All values below are estimates from a machine-learned model of what the named method would give, not calculations or measurements. Some random noise has been added.

The segregation energy (energy change on moving the dopant from inside the semiconductor to its most stable interface site) for one cobalt atom in an interstitial position at the junction of Hf5Ge3 and Si(110) (remark: an idealized interface), according to surrogate r²SCAN, is -3.1 eV.
The surrogate HSE06 prediction for the association energy (isolated defects minus complex) for neutral pair from neutral constituents of a Te dopant on an O site neighboring an Al dopant on a Si site (TeO–AlSi) in zircon (ZrSiO4) is about 2.27 eV.
Method: surrogate r²SCAN; property: dopant segregation energy; structure: the tantalum interstitial at the Hf5Si3/Si(111) interface (remark: an idealized interface); value: -2.82 eV.
Question: For a single ruthenium interstitial sitting between the Er3Si5 (AlB2 type with ordered vacancies) film and the Si(110) surface (remark: an idealized interface), what is the bulk-to-interface segregation energy in surrogate r²SCAN? Answer: -2.75 eV.
The table lists the surrogate r2SCAN+rVV10 work of separation for a film of Pd(111) on Zr-terminated ZrB2(0001) (aluminium diboride structure) with an amount of chlorine equivalent to 0.89 ML at the interface (remark: this method has passed no lab check, and failed one on pairs that react) as 0.7 J/m^2.
Estimated binding energy E_b (neutral defects, positive if bound) for the (Pd(Ge) + O(i)) complex in zinc-blende Si0.5Ge0.5 (No. 216, modeled as an ordered alloy) (surrogate HSE06): 0.46 eV.
Our surrogate r2SCAN+rVV10 estimate of the work of separation (relaxed, with the impurity staying on whichever surface gives the lower energy) for La2O3(0001) (A-type sesquioxide structure) covered first with 11.2 atoms/nm² of sulfur and then with Pd(111) (remark: this method failed a lab check: a work of adhesion's change between two substrates) is about 0.75 J/m^2.
With surrogate r²SCAN, the bulk-to-interface segregation energy for one arsenic atom in place of a host Ge atom at the boundary between Ge(110) and a film of Au (remark: an idealized interface) is -1.0 eV.
With surrogate HSE06, the stepwise interstitial binding energy for the complex formed when a single tungsten interstitial joins the Al3V cluster in diamond cubic elemental silicon (Fd-3m, #227) (remark: all defects neutral) is 3.3 eV.
With surrogate r²SCAN, the interface segregation energy (lowest-energy interface site minus semiconductor bulk site) for zinc on the Si sublattice at the junction of ErAs and Si(001) (remark: an idealized interface) is -2.0 eV.
Question: For the H-Cl pair (H_i–Cl_i) in α-germanium, what is the binding energy of the complex (neutral defects, energy released on pairing) in surrogate HSE06? Answer: 1.08 eV.
Turning to the defect in Ge (germanium) made by adding an extra boron atom between lattice sites to a vacancy with three Mg on neighbouring lattice sites (remark: all defects neutral), the surrogate HSE06 interstitial trapping energy amounts to about 2.1 eV.
The surrogate r2SCAN+rVV10 value of the impurity-modified work of separation for Mo(110)/ScPO4(100) (zircon structure) with a sheet density of 1.1e15 fluorine atoms per cm² between film and substrate (remark: this method failed a lab check: a work of adhesion's change between two substrates) is 0.8 J/m^2.
Q: What is the surrogate HSE06 Eb for neutral defects (energy cost of separating the pair) for a substitutional cobalt impurity paired with ruthenium at an interstitial site (Co_Ge–Ru_i) in diamond-cubic Ge? A: 1.6 eV.
